ML-HSE06 predicts that amorphous germanium-silicon-sulfur (4 at.% Ge, 14 at.% Si and 82 at.% S) (remark: a learned potential made the glass) has a predicted E_g (without band tails) of 3.38 eV.
ML-HSE06 predicts that amorphous silicon-antimony-selenium (12 at.% Si, 22 at.% Sb and 66 at.% Se) (remark: a learned potential made the glass) has a predicted E_g (without band tails) of 2.15 eV.